Estimates for ideal, clean interfaces

At the ML-r²SCAN+rVV10 level, VB(111) (Cmcm) with a Mo2N(100) (I41/amd) overlayer shows an ideal work of separation of 4.3 J m⁻².
At the ML-r²SCAN+rVV10 level, Bi2O2Se(101) (I4/mmm) with a TiB2(10-11) (P6/mmm) overlayer (remark: this method failed a lab check: work of separation) shows an ideal work of separation of 0.8 J m⁻².
According to ML-r²SCAN+rVV10, Ca3BN3(110) (P4/mmm) with a ZrIr3(111) (Pm-3m) overlayer (remark: this method failed a lab check: work of separation) has an ideal work of separation of 2.1 J m⁻².
According to ML-r²SCAN+rVV10, HoMg(100) (Pm-3m) with a VIr3(100) (Pm-3m) overlayer has an ideal work of separation of 4.7 J m⁻².
At the ML-r²SCAN+rVV10 level, Pm-3m TiIr3(100) on I4/mmm TiGa3(101) shows an ideal work of separation of 4.8 J m⁻².
At the ML-r²SCAN+rVV10 level, P4/mmm MnIr(110) on Pm-3n Nb3Sn(110) shows an ideal work of separation of 4.7 J m⁻².
According to ML-r²SCAN+rVV10, CaO2(001) (I4/mmm) with a PrOCl(001) (P4/nmm) overlayer has an ideal work of separation of 0.3 J m⁻².
At the ML-r²SCAN+rVV10 level, La2Si2O7(011) (P21/c) with an Ir3Si(001) (I4/mcm) overlayer (remark: this method failed a lab check: work of separation) shows an ideal work of separation of 1 J m⁻².
At the ML-r²SCAN+rVV10 level, Al(110) (Fm-3m) with a Nb6C5(11-1) (C2/m) overlayer shows an ideal work of separation of 3.2 J m⁻².
At the ML-r²SCAN+rVV10 level, Ti5Se4(110) (I4/m) with a Mo2C(010) (Pbcn) overlayer shows an ideal work of separation of 2.6 J m⁻².
At the ML-r²SCAN+rVV10 level, ZnSb2O6(100) (P42/mnm) with an Ag2GeS3(110) (Cmc21) overlayer shows an ideal work of separation of 0.9 J m⁻².
According to ML-r²SCAN+rVV10, Cmcm YSi(001) on Fd-3m LuIr2(110) has an ideal work of separation of 3.4 J m⁻².
At the ML-r²SCAN+rVV10 level, LaAlO3(01-12) (R-3c) with a Mo(111) (Im-3m) overlayer (remark: this method failed a lab check: work of separation) shows an ideal work of separation of 1.8 J m⁻².
According to ML-r²SCAN+rVV10, SrCl2(111) (Fm-3m) with a Mg(0001) (P63/mmc) overlayer (remark: this method failed a lab check: work of separation) has an ideal work of separation of 0.1 J m⁻².
At the ML-r²SCAN+rVV10 level, TaO2(100) (P42/mnm) with a NdSe(100) (Fm-3m) overlayer shows an ideal work of separation of 1.3 J m⁻².
According to ML-r²SCAN+rVV10, BaTiO3(100) (P4mm) with an YNi2(100) (Fd-3m) overlayer (remark: this method failed a lab check: work of separation) has an ideal work of separation of 2.6 J m⁻².